Provenance: each value below was estimated by a machine-learned model emulating the named method, and none was calculated or measured. Some random noise has been added.

[ML-estimated r2SCAN] The segregation energy for lithium at an interstitial site placed at the Pt7Cu-on-Si(110) interface (remark: an idealized interface) is -1.02 eV.
For reference, the ML-estimated r2SCAN film-substrate work of separation (including relaxation, with the impurity remaining on the surface where it is more stable) for the Rh(001)/CaF2(111) junction incorporating an amount of oxygen equivalent to 1/3 ML (remark: not checked against measurements) is 0.16 J m-2.
For Sr-terminated SrHfO3(010) covered first with 7.5e14 silicon atoms per square centimetre and then with Ag(001) (remark: this method failed a lab check: a work of adhesion's change between two substrates), the relaxed work of separation (impurity left on the energetically preferred surface) expected from ML-estimated r²SCAN+rVV10 is about 1.5 J m-2.
Our ML-estimated r2SCAN estimate of the segregation energy (negative when the best interface site is more stable than a site inside the semiconductor) for the As_Si substitutional defect where ErSi meets SiGe(001) (remark: an idealized interface) is -2.1 eV.
The short answer is that the ML-estimated r²SCAN+rVV10 interfacial work of separation (both surfaces relaxed, impurity retained by the one that binds it more strongly) for Na(110) on B-terminated MoB2(0001) with nitrogen at 4.2 atoms per nm² where the two meet (remark: this method has passed no lab check, and failed one on pairs that react) is 2.2 J m-2.
Entry for the complex formed by Se-site Br and Fe at an interstitial site (Br_Se–Fe_i) in zincblende zinc selenide: ML-estimated HSE06 binding energy of the complex for neutral pair from neutral constituents (positive if bound) = about -0.04 eV.
The relaxed work of separation (cost per unit area of detaching the film, with the impurity on the more favourable face) that ML-estimated r2SCAN assigns to Fe(110) on ZnF2(110) with hydrogen at 3/4 monolayer coverage between them (remark: not checked against measurements) is 0.4 J m-2.
Turning to Hf on Ge's site next to P on Ge's site in diamond-cubic Ge (Fd-3m), the ML-estimated HSE06 pair binding energy (neutral pair from neutral constituents, energy cost of separating the pair) amounts to 1.29 eV.
